Estimated by a model fitted to DFT

formula  symmetry  case  method  remark  result
3C-SiC  -  Cl substitutional on C complexed with Cl at an interstitial site  surrogate HSE06  -  binding energy of the complex (Cl_C⁺ + Cl_i⁺ ⇌ (Cl_C–Cl_i)²⁺, > 0 is attractive) 1.38 eV
monoclinic HfO2  P21/c, No. 14  Mn substitutional on Hf complexed with a S substitutional on O  ML-predicted HSE06  shallow levels aren't counted  (2-/-) double acceptor level above the valence band 3.14 eV
bromellite (BeO)  -  Ga substitutional on O complexed with Cu at an interstitial site  ML-estimated HSE06  -  binding energy of the complex (Ga_O⁴⁺ + Cu_i²⁺ ⇌ (Ga_O–Cu_i)⁶⁺, > 0 is attractive) -2.35 eV
bixbyite In2O3  Ia-3  Mo on In's site next to Sr on In's site  ML-estimated HSE06  shallow levels aren't counted  (+/2+) double donor level above the valence band 2.01 eV
alpha-Al2O3  R-3c  Re on Al's site next to interstitial F  ML-predicted HSE06  shallow levels aren't counted  (3-/2-) triple acceptor level below the conduction band 0.34 eV
β-Si3N4  P63/m  Hf on Si's site next to Re on Si's site  ML-estimated HSE06  shallow levels aren't counted  (+/2+) double donor level above the valence band 0.91 eV
ordered Hf0.5Zr0.5O2  Pc, No. 7  Be substitutional on Hf complexed with a Sc substitutional on Zr, ordered alloy structure  ML-estimated HSE06  shallow levels aren't counted  (3-/-) transition level above the valence band 1.74 eV
gallium arsenide GaAs  -  In substitutional on Ga complexed with a Si substitutional on As  ML-estimated HSE06  -  binding energy of the complex (In_Ga⁰ + Si_As⁻ ⇌ (In_Ga–Si_As)⁻, > 0 is attractive) -0.04 eV
β-Ga2O3  C2/m, No. 12  H_i migration, q=-1  ML-estimated HSE06  -  migration barrier 0.96 eV
gallium phosphide GaP  -  Na_i migration, q=+1  estimated r²SCAN  -  migration barrier 1.05 eV
monoclinic ZrO2  P21/c, No. 14  S substitutional on O complexed with an Y substitutional on Zr  estimated HSE06  -  binding energy of the complex (S_O⁶⁺ + Y_Zr⁺ ⇌ (S_O–Y_Zr)⁷⁺, > 0 is attractive) 1.12 eV
romarchite (SnO)  -  N substitutional on O complexed with H at an interstitial site  estimated HSE06  -  binding energy of the complex (N_O⁻ + H_i⁺ ⇌ (N_O–H_i)⁰, > 0 is attractive) 1 eV
zircon-type HfSiO4  -  Ag substitutional on Si complexed with a La substitutional on Hf  ML-HSE06  -  binding energy of the complex (Ag_Si⁺ + La_Hf⁰ ⇌ (Ag_Si–La_Hf)⁺, > 0 is attractive) 0.47 eV
InGaZnO4  P2/m  Y on In's site next to interstitial Mn, an ordered alloy  ML-estimated HSE06  shallow levels aren't counted  (+/2+) double donor level above the valence band 2.15 eV
cubic Y2O3  Ia-3, No. 206  Nb substitutional on Y complexed with a vacant O site  ML-HSE06  -  binding energy of the complex (neutral defects, > 0 is attractive) 0.49 eV
gallium nitride GaN  -  Ti substitutional on Ga complexed with a Ti substitutional on Ga  ML-HSE06  shallow levels aren't counted  (+/2+) double donor level below the conduction band 0.97 eV
diamond-cubic Ge  Fd-3m  S on Ge's site next to Sr on Ge's site  estimated HSE06  shallow levels aren't counted  (0/+) donor level above the valence band 0.12 eV
alpha-quartz GeO2  P3121  vacancy of Ge next to interstitial O  ML-HSE06  shallow levels aren't counted  (2-/-) double acceptor level below the conduction band 1.75 eV
diamond cubic Si  Fd-3m  Ga on Si's site next to Pd on Si's site  ML-predicted HSE06  -  binding energy of the complex (Ga_Si⁻ + Pd_Si⁺ ⇌ (Ga_Si–Pd_Si)⁰, > 0 is attractive) 0.8 eV
aluminum nitride AlN  -  As substitutional on N complexed with Cl at an interstitial site  ML-predicted HSE06  shallow levels aren't counted  (-/+) transition level above the valence band 3.32 eV
gallium antimonide GaSb  -  Y substitutional on Ga complexed with an Y substitutional on Ga  estimated HSE06  -  binding energy of the complex (Y_Ga⁰ + Y_Ga⁰ ⇌ (Y_Ga–Y_Ga)⁰, > 0 is attractive) -0.09 eV
cubic Sc2O3  -  F substitutional on O complexed with an Y substitutional on Sc  ML-HSE06  -  binding energy of the complex (F_O⁺ + Y_Sc⁰ ⇌ (F_O–Y_Sc)⁺, > 0 is attractive) 0.1 eV
c-BN  -  S substitutional on N complexed with a Zn substitutional on B  ML-estimated HSE06  -  binding energy of the complex (S_N⁺ + Zn_B⁰ ⇌ (S_N–Zn_B)⁺, > 0 is attractive) 0.27 eV
α-quartz SiO2  P3221, No. 154  P_i migration, q=0  ML-estimated HSE06  -  migration barrier 1.08 eV